- cubic LaSb (100) on top of rhombohedral Bi<sub>2</sub>Se<sub>3</sub> (0001): ML-r2SCAN+rVV10 (remark: this method failed a lab check) work of separation 0.50 J/m²
- Au<sub>10</sub>Pd<sub>2</sub>Ba (C2, No. 5): ML-r2SCAN plasma frequency 4.11 eV
- Sn<sub>2</sub>Am<sub>2</sub>O<sub>7</sub> (Fd-3m, No. 227): ML-r2SCAN+rVV10 shear modulus 91 GPa
- amorphous Si79Ge21 oxynitride with 53% N: ML-r2SCAN with HSE06's shift (remark: a learned potential made the glass; this method failed a lab check) predicted Tauc gap 4.36 eV
- MgHgAg<sub>2</sub>Br<sub>4</sub>(103) surface (I-42m, No. 121): ML-r2SCAN ionization potential 6.10 eV
- Si-Al-B-O-N glass (cation ratio Si:Al:B = 53:33:14, N/(N+O) = 0.19): ML-r2SCAN with HSE06's shift (remark: a learned potential made the glass; this method failed a lab check) predicted Tauc gap 5.84 eV
- LiKRb<sub>2</sub>F<sub>6</sub> (Immm, No. 71): ML-r2SCAN+U predicted band gap 1.39 eV
- KInNpF6 (P-31c): ML-HSE06 predicted band gap 3.55 eV
- tetragonal NbP (001) on top of rhombohedral KErTe<sub>2</sub> (0001): ML-r2SCAN+rVV10 (remark: this method failed a lab check) work of separation 0.37 J/m²
- CdBa<sub>2</sub>TeO<sub>6</sub> (I222, No. 23): ML-r2SCAN+rVV10 formation energy -2.22 eV/atom
- Co<sub>2</sub>RaF<sub>6</sub>(2-1-11) surface (P-31m, No. 162), from the bulk band edges: ML-r2SCAN+U ionization potential 6.12 eV
- single-layer phosphorene in contact with TiS<sub>2</sub>: ML-r2SCAN+rVV10 with HSE06 band edges (remark: this method failed a lab check) electron barrier 1.31 eV